Estimates for ideal, clean interfaces

Crystal, Method, Remark, Ideal work of separation [J/m^2]
Tc(0001) [P63/mmc] deposited on SmSI(0001) [R-3m], ML-estimated r2SCAN+rVV10, this method failed a lab check: work of separation, 0.56
P4/mmm MnPt(101) on P63/mmc Nb2AlC(0001), ML-estimated r2SCAN+rVV10, -, 4.4
P6/mmm TaB2(0001) on R-3m KErTe2(10-14), ML-estimated r2SCAN+rVV10, this method failed a lab check: work of separation, 1.53
P63/mmc CuS(0001) on I4/mcm Co2B(101), ML-estimated r2SCAN+rVV10, -, 2.48
CoSi(110) [P213] deposited on Ta3B2(100) [P4/mbm], ML-estimated r2SCAN+rVV10, -, 5.22
Hf5Ge3(10-10) [P63/mcm] deposited on Ti2InN(10-10) [P63/mmc], ML-estimated r2SCAN+rVV10, -, 1.9
NbSi2(10-10) [P6222] deposited on TbAsO4(110) [I41/amd], ML-estimated r2SCAN+rVV10, this method failed a lab check: work of separation, 1.55
TiAl3(001) [I4/mmm] deposited on SrCuAs(10-10) [P63/mmc], ML-estimated r2SCAN+rVV10, this method failed a lab check: work of separation, 1.7
Mn2Au(001) [I4/mmm] deposited on IrF3(10-14) [R-3c], ML-estimated r2SCAN+rVV10, this method failed a lab check: work of separation, 3.77
Ba2ZrO4(001) [I4/mmm] deposited on InVO4(001) [Cmcm], ML-estimated r2SCAN+rVV10, -, 1.65
PrMg(110) [Pm-3m] deposited on LaTaO4(100) [P21/c], ML-estimated r2SCAN+rVV10, this method failed a lab check: work of separation, 1.29
FeNi(101) [P4/mmm] deposited on Ca4P2O(101) [I4/mmm], ML-estimated r2SCAN+rVV10, this method failed a lab check: work of separation, 1.72
TiB(101) [Pnma] deposited on MgCO3(10-14) [R-3c], ML-estimated r2SCAN+rVV10, this method failed a lab check: work of separation, 1.45
Ta2Se(001) [P4/nmm] deposited on Xe(100) [Fm-3m], ML-estimated r2SCAN+rVV10, this method failed a lab check: work of separation, 0.17
MgAg(100) [Pm-3m] deposited on CuInTe2(001) [I-42d], ML-estimated r2SCAN+rVV10, this method failed a lab check: work of separation, 1.36
MnAl(001) [P4/mmm] deposited on BeO2H2(001) [P212121], ML-estimated r2SCAN+rVV10, this method failed a lab check: work of separation, 0.85